Estimates, from a fitted model

For each compound: ML-estimated forbidden gap [eV]; ML-estimated temperature of fusion [kelvins]; ML-estimated formation enthalpy [eV atom⁻¹]
Hf₀.₂Sn₀.₈O₂: 4.15, 2108, -2.35
Al1 In1 O6 Te1: 4.03, 1693, -2.06
Y₀.₁₅PBi₀.₈₅O₄: 4.16, 1246, -2.23
Ge1 K2 O3: 4.83, 1267, -2.08
EuTiI5O16: 3.01, 851, -1.10
I1 O1 Ti1: 1.73, 1492, -2.19
Ag2 As1 Rb1 S6 Si1: 2.45, 878, -0.58
I16 In1 Pd2 Rb5: 1.08, 648, -0.90